Machine-learning estimates, not calculations

crystal	symmetry	case	theory	remark	result
HfO₂	P2₁/c, No. 14	vacancy-assisted diffusion of substitutional indium on hafnium sites, monoclinic, 5- charge state	surrogate r²SCAN	-	migration barrier 2.32 eV
C	Fd-3m	Be on C's site next to Cl on C's site	ML-predicted HSE	-	binding energy (positive if they attract) (Fermi level at mid-gap) 5.32 eV
Ni	Fm-3m, No. 225	vacancy-assisted diffusion of substitutional lithium on nickel sites, fcc	ML-predicted r²SCAN	-	migration barrier 1.12 eV
2H-WSe₂	-	gallium-chlorine pair (GaSe–ClSe)	surrogate HSE	-	binding energy (positive if they attract) (Cl_Se(+1) + Ga_Se(-1) → Cl_Se–Ga_Se(0)) 0.76 eV
wurtzite ZnO	P6₃mc, No. 186	nitrogen-manganese pair (NO–MnZn)	surrogate HSE	-	binding energy (positive if they attract) (Mn_Zn(+1) + N_O(0) → Mn_Zn–N_O(+1)) 0.96 eV
ZrHfO₄	Pc, No. 7	titanium-calcium pair (TiHf–CaZr), chemically ordered alloy	estimated HSE	-	binding energy (positive if they attract) (Fermi level at the conduction band's bottom) -0.54 eV
InGaZnO4	P2/m	B on In's site next to La on Zn's site, an ordered alloy	surrogate HSE	shallow levels aren't counted	transition level below conduction band (+2/+1) 2.89 eV
low quartz (SiO₂)	-	yttrium-selenium pair (YSi–SeO)	ML-predicted HSE	shallow levels aren't counted	transition level above valence band (+1/0) 2.58 eV
cubic In₂O₃	-	tin-scandium pair (SnIn–ScIn)	ML-estimated HSE	-	binding energy (positive if they attract) (between neutral defects) 0.03 eV
AlAs	F-43m, No. 216	Auᵢ migration, zinc-blende, 1+ charge state	ML-predicted r²SCAN	-	migration barrier 0.47 eV
zinc blende ZnS	F-43m, No. 216	selenium-scandium pair (SeS–ScZn)	surrogate HSE	-	binding energy (positive if they attract) (Sc_Zn(+1) + Se_S(0) → Sc_Zn–Se_S(+1)) 0.1 eV
2H-MoS₂	P6₃/mmc, No. 194	lithium-magnesium pair (Liᵢ–Mg_Mo)	estimated HSE	shallow levels aren't counted	transition level above valence band (-1/-2) 0.64 eV
alpha-Al₂O₃	R-3c, No. 167	chlorine-gallium pair (Clᵢ–Ga_Al)	ML-estimated HSE	shallow levels aren't counted	transition level above valence band (+2/+1) 0.51 eV
ZnTe	F-43m	interstitial C next to interstitial Li	ML-estimated HSE	-	binding energy (positive if they attract) (between neutral defects) 1.63 eV
anatase TiO₂	-	selenium-hafnium pair (SeO–HfTi)	ML-HSE	-	binding energy (positive if they attract) (Fermi level at mid-gap) -0.12 eV
rutile SnO2	P42/mnm	Si on Sn's site next to Ta on Sn's site	ML-HSE	shallow levels aren't counted	transition level above valence band (+2/+1) 0.21 eV
h-BN	P6₃/mmc, No. 194	nitrogen-calcium pair (NB–CaB)	ML-predicted HSE	-	binding energy (positive if they attract) (between neutral defects) 2.58 eV
ZrSiO₄	I4₁/amd, No. 141	vacancy-sulfur pair (VSi–SO)	ML-estimated HSE	-	binding energy (positive if they attract) (Fermi level at mid-gap) 3.32 eV
wurtzite GaN	P6₃mc, No. 186	nitrogen-cobalt pair (Nᵢ–Coᵢ)	ML-estimated HSE	-	binding energy (positive if they attract) (Co_i(+1) + N_i(-1) → Co_i–N_i(0)) 1.57 eV
BAs	F-43m	Mn migration by the interstitial mechanism, zinc-blende, charge -1	ML-r²SCAN	-	migration barrier 1.76 eV
beta-Si₃N₄	-	zirconium-sulfur pair (ZrSi–SN)	ML-HSE	-	binding energy (positive if they attract) (S_N(+1) + Zr_Si(-1) → S_N–Zr_Si(0)) 1.26 eV
β-Ga₂O₃	-	copper-chlorine pair (Cuᵢ–Cl_O)	surrogate HSE	-	binding energy (positive if they attract) (Cl_O(+1) + Cu_i(+2) → Cl_O–Cu_i(+3)) -0.68 eV
SiGe	F-43m, No. 216	Znᵢ migration, ordered zinc-blende, 1+ charge state	estimated r²SCAN	-	migration barrier 0.48 eV
Si₂N₂O	Cmc2₁, No. 36	Teᵢ migration, orthorhombic, neutral charge state	ML-estimated r²SCAN	-	migration barrier 0.71 eV